Estimates from a network trained on simulations for real and hypothetical materials

* Fe₄RuPd in F-43m, cubic: ML-r2SCAN density of states at the Fermi energy 0.539 per eV per atom
* Ba₂PtCu₃Sb₄ in P-4m2, tetragonal: ML-r2SCAN density of states at the Fermi energy 0.395 per eV per atom
* Au14PtGa in Amm2: ML-r2SCAN density of states at the Fermi energy 0.304 per eV per atom
* ScTi₄Co₅ in P4/mmm, tetragonal: ML-r2SCAN density of states at the Fermi energy 0.498 per eV per atom
* ZrZn₂FeNi₂Ir₂ in I-4m2, tetragonal: ML-r2SCAN density of states at the Fermi energy 0.349 per eV per atom
* Sr₈AgCo₂ in C2/m, monoclinic: ML-r2SCAN density of states at the Fermi energy 0.673 per eV per atom
* Sc₂Zn₃Ga₃Fe in C2/m, monoclinic: ML-r2SCAN density of states at the Fermi energy 0.395 per eV per atom
* NaSc₅Te₂S₄ in P6₃/mmc, hexagonal: ML-r2SCAN+rVV10 density of states at the Fermi energy 0.399 per eV per atom